Machine-learning estimates, not calculations

Compound & Space group & System & Functional & Remark & Location of ε(+1/0) above the valence band edge [eV] \\
\hline
4H-SiC & P63mc & Ti_Si-Be_i pair & ML-estimated HSE06 & shallow levels aren't counted & 2.09 \\